Machine-learning estimates, not calculations

Y on Hf's site next to interstitial vanadium (V, which isn't a vacancy) in monoclinic HfO2 in P21/c was studied in ML-DFT-HSE06 (remark: shallow levels aren't counted), where its (0/-) CTL above the VBM equals 4.24 eV.
Within ML-predicted DFT-HSE06, C-site Fe paired with Si-site Be in 3C-SiC in No. 216 is found to have a binding energy ((Be_Si–Fe_C)′ from Be_Si′′ + Fe_C^•, positive means attraction) of 2.57 eV.
Al-site P paired with Al-site Hf in sapphire (Al2O3) was studied in estimated DFT-HSE06 (remark: shallow levels aren't counted), where its (+/-) CTL above the VBM equals 5.59 eV.
Within ML-DFT-HSE06, Zr_i diffusion in tetragonal TiSrO3 (charge state +2) is found to have a migration barrier of 1.83 eV.
Within ML-DFT-HSE06, interstitial Cu next to interstitial Cu in alpha-quartz SiO2 in P3221 is found to have a binding energy (Fermi level at the conduction band minimum, positive means attraction) of 0.05 eV.
Within ML-DFT-HSE06, Cl on N's site next to Nb on Al's site in wurtzite AlN in P63mc (remark: shallow levels aren't counted) is found to have a (+/0) CTL above the VBM of 4.24 eV.
A vacancy of Zr next to interstitial F in monoclinic ZrO2 in P21/c was studied in ML-DFT-HSE06, where its binding energy ((Vac_Zr–F_i)′ from Vac_Zr^× + F_i′, positive means attraction) equals 1.72 eV.
La on Hf's site next to Ta on Si's site in HfSiO4 in I41/amd was studied in ML-DFT-HSE06 (remark: shallow levels aren't counted), where its (+/0) CTL above the VBM equals 0.21 eV.
Within ML-predicted DFT-HSE06, an interstitial C atom paired with substitutional P in c-Si is found to have a binding energy ((P_Si–C_i)^• from P_Si^• + C_i^×, positive means attraction) of 0.42 eV.
Within estimated DFT-r2SCAN, W_i diffusion in bixbyite In2O3 (charge state +3) is found to have a migration barrier of 1.71 eV.
N_i diffusion in tetragonal SnO (charge state +1) was studied in estimated DFT-r2SCAN, where its migration barrier equals 1.27 eV.
Hf-site Sr paired with Hf-site Fe in ZrHfO4 in No. 7 (long-range-ordered alloy) was studied in surrogate DFT-HSE06, where its binding energy (Fermi level at the conduction band minimum, positive means attraction) equals -0.79 eV.
Within ML-estimated DFT-HSE06, Ge-site Ga paired with O-site F in α-quartz GeO2 is found to have a binding energy ((F_O–Ga_Ge)′′ from F_O′ + Ga_Ge′, positive means attraction) of -0.45 eV.
Within estimated DFT-HSE06, an interstitial Mn atom paired with an interstitial Cl atom in ZB GaAs (remark: shallow levels aren't counted) is found to have a (+/0) CTL below the CBM of 0.72 eV.
Within surrogate DFT-r2SCAN, Co_i diffusion in bixbyite Sc2O3 (charge state +2) is found to have a migration barrier of 1.43 eV.
A Zn self-interstitial paired with Zn-site B in wurtzite ZnO was studied in estimated DFT-HSE06, where its binding energy ((B_Zn–Zn_i)^• from B_Zn^• + Zn_i^•• + 2 e⁻, positive means attraction) equals 0.89 eV.
O on N's site next to interstitial K in h-BN in P63/mmc was studied in ML-predicted DFT-HSE06 (remark: shallow levels aren't counted), where its (0/-) CTL above the VBM equals 5.51 eV.
An interstitial Na atom paired with substitutional Bi in Ge-I was studied in surrogate DFT-HSE06 (remark: shallow levels aren't counted), where its (2+/0) CTL below the CBM equals 0.17 eV.
An interstitial Be atom paired with Ca-site Be in α-CaF2 was studied in surrogate DFT-HSE06 (remark: shallow levels aren't counted), where its (0/2-) CTL above the VBM equals 8.98 eV.
Within ML-DFT-HSE06, substitutional Te paired with substitutional Te in C in No. 227 (remark: shallow levels aren't counted) is found to have a (4+/2+) CTL below the CBM of 4.57 eV.